Machine-learning estimates, not calculations

[surrogate HSE06] baddeleyite-type HfO2, F_O-La_Hf complex (remark: shallow levels aren't counted): charge transition level (0/-2) below the conduction band minimum = 0.09 eV